Compound	Space group	System	Theory	Energy to exchange two nearby atoms [eV]
triclinic In6B	P-1	pair of B_In and In_B antisite defects, charge: 0	ML-r²SCAN	2.28